{"formula": "monoclinic NpSnTe3", "sg": "P21/m, #11", "xc": "ML-DFT-HSE06", "estimated band gap [eV]": 0.05}
{"formula": "tetragonal NiBe3Cd4Sn8P16", "sg": "I-4, #82", "xc": "ML-DFT-HSE06", "estimated band gap [eV]": 0.82}
{"formula": "rhombohedral Hg5CrO6", "sg": "R-3m, #166", "xc": "ML-HSE06+D3", "estimated band gap [eV]": 1.80}
{"formula": "At24CaHg7Br40", "sg": "I-4m2", "xc": "ML-HSEsol", "estimated band gap [eV]": 1.94}